Estimates, from a fitted model

# ML-estimated highest zone-centre phonon frequency [THz]; ML-estimated atomic volume [Å³]
Rb2Er2Ge3O10: 26 15.46
Li6NiO4: 21 8.84
CoInO3: 20 10.30
Ba2CrCuO6: 26 14.62
Mg2As0.65V1.35O7: 30 11.93
K6O19Si6Zn4: 30 14.26
Cl2Eu2F3GdO: 15 17.71
SrNiS2: 11 20.1
RbCuPH2O5 [P21/c]: 83 12.22
RbAgC2S2 [C2/c]: 45 22.8
In6OSn2: 6.8 25.0
Be2.97Cd0.03As2: 18 14.35
Li9N1.8S2.2: 18 12.03
Ag5CsS3: 8.6 23.0
AgK: 3.9 34.6
Nb3GaC: 20 14.86
RbAg(CN)2: 66 24.9
Ba3Ga2O6: 21 16.95
Mg2As1.61P0.39O7: 33 11.64
BrSbTi: 8.8 25.8
AgLa2Si3: 11 22.3
MgSeO4 (magnesium selenate): 29 12.03
CsPt2Te3: 5.7 32.1
Be3S2Se: 18 15.29